Properties predicted by machine learning for materials that may not exist (not calculations):

- orthorhombic Sr2NiRhGe2 (Ibam): ML-r2SCAN+rVV10 G 28 GPa
- tetragonal BeCdSi2P4 (I-4): ML-r2SCAN G 55 GPa
- PbMg8Si7F48 (R-3): ML-r2SCAN G 37 GPa
- Rb2B21O6C18 (P-62m): ML-r2SCAN G 60 GPa
- Mg3Hf4N8 (R-3m): ML-r2SCAN G 98 GPa
- Ba3Bi2S6 (R-3m): ML-r2SCAN G 20 GPa
- monoclinic Na5Sb6Te12 (P2/m): ML-r2SCAN+rVV10 G 15 GPa
- Be2MnO3 (Pna21): ML-r2SCAN+rVV10 G 91 GPa
- tetragonal MgSc2O(OH)6 (P42/n): ML-r2SCAN G 39 GPa
- Gd2UHfO8 (P212121): ML-r2SCAN G 67 GPa
- rhombohedral CuSrTe2 (R3m): ML-r2SCAN G 10 GPa
- trigonal Mg3Te2S (P-3m1): ML-r2SCAN G 36 GPa
- HgCd2Te3 (Cc): ML-r2SCAN G 14 GPa
- SrCaLaAl2Si4Pd (I-4m2): ML-r2SCAN G 47 GPa
- orthorhombic Dy7Y14Hf3 (Fmmm): ML-r2SCAN G 27 GPa
- orthorhombic HfPdPb (Fmm2): ML-r2SCAN G 42 GPa
- Lu2TiO5 (C2/c): ML-r2SCAN+rVV10 G 72 GPa
- hexagonal La6ZnInGa4 (P63/m): ML-r2SCAN G 24 GPa
- rhombohedral Sc4Ag2NbIn (R-3m): ML-r2SCAN G 32 GPa
- tetragonal LaCo2GeSi (I4mm): ML-r2SCAN G 72 GPa
- tetragonal CaVIr (P4/nmm): ML-r2SCAN G 33 GPa
- Ti4Zn10Ga2Co3Mo2W4 (P1): ML-r2SCAN G 78 GPa
- Ca3MgAl (Pmc21): ML-r2SCAN+rVV10 G 15 GPa
- tetragonal Ba3CaPd2Pt6 (P422): ML-r2SCAN G 38 GPa